| formula | symmetry | case | theory | remark | result |
|---|---|---|---|---|---|
| monoclinic Gd7Ni2S4NO9 | C2/m | - | ML-HSE06 | - | electronic permittivity 5.67 |
| orthorhombic KAuS(100) | Ccc2 | - | ML-PBEsol | - | ionization potential 3.79 eV |
| monoclinic NiCu4Ge(12-2) | P21/m | - | ML-r2SCAN | - | surface energy 1.38 J/m2 |
| rhombohedral Al2CdGa3As5O17 | R-3 | neutral vacancy on the Ga sublattice (V_Ga), under gallium-rich conditions | ML-r2SCAN | - | formation energy 8.33 eV |
| rhombohedral Ba7Bi(AlO3)6 | R-3 | - | ML-r2SCAN | without LO-TO splitting | highest zone-center phonon 895 cm-1 |
| Cr3Ge/ZnS(001) | - | - | ML-r2SCAN with HSE06 band edges | this method failed a lab check | electron barrier 1.30 eV |
| Ba3Fe2InO8 | P1 | neutral O vacancy, O-rich | ML-r2SCAN+U | - | formation energy 1.31 eV |
| tetragonal ScMgSn | P4/nmm | - | ML-r2SCAN | - | plasma frequency 2.75 eV |